Estimated by a model fitted to DFT

Calculations on Immm CsS(101) on I-42d ZnSnAs2(110) with ML-predicted r2SCAN+rVV10 yield a work of separation of 0.42 J/m².